Rough figures, taken from calculations and perturbed at random

crystal; symmetry; system; functional; remark; result
α-quartz SiO2; -; nearest-neighbor pair of a vacancy on the O site and S in place of one O atom; approximate HSE06; -; binding energy associated with S_O(0) + v_O(-1) → S_O–v_O(-1) 0.31 eV
anatase TiO2; -; F on O's site next to N on O's site; approximate HSE06; -; complex binding energy, F_O(+1) + N_O(-1) → F_O–N_O(0) 0 eV
monoclinic ZrO2; P21/c; H_i interstitial; approximate HSE06; -; position of the +1/-1 level above the VBM 4.29 eV
4H-SiC; -; N_C-Si_C complex; approximate HSE06; -; E_C − ε(+1/-1) 0.26 eV
AlAs; F-43m; Se substituting As and migrating via a As vacancy [-2], zinc-blende; approximate HSE06; -; migration enthalpy (in all three dimensions) 2.62 eV
bulk 2H-MoS2; -; F_S-V_S pair; approximate HSE06; -; binding energy, neutral complex from neutral partners 0.5 eV
α-Al2O3; -; P in interstitial configuration in the -1 charge state; approximate r2SCAN; -; long-range migration barrier (in all three dimensions) 1.71 eV
monoclinic HfO2; -; substitutional W on the Hf site as a nearest neighbour of a single Mg atom replacing Hf; approximate HSE06; -; energy released by the reaction Mg_Hf(-2) + W_Hf(+1) → Mg_Hf–W_Hf(-1) 0.89 eV
HfZrO4; Pc; N at an O site paired with a missing O atom, an ordered alloy; approximate HSE06; a level of N_O–v_O may be missing; binding energy of the +3 complex 0.72 eV
tetragonal SrTiO3; -; Na occupying one Sr site and substitutional Mg on the Ti site side by side; approximate HSE06; "sensitive to the host's soft mode; the perfect host can distort, which the reference lacks; the host may rearrange around Mg_Ti–Na_Sr(-1)"; -1/-3 thermodynamic level below the CBM 3.04 eV
diamond; -; vacancy on the C site; approximate HSE06; -; transition level above valence band (+1/0) 0.33 eV
bulk hexagonal BN; -; substitutional B on the N sublattice; approximate HSE06; -; location of ε(-1/-2) above the valence band edge 4.53 eV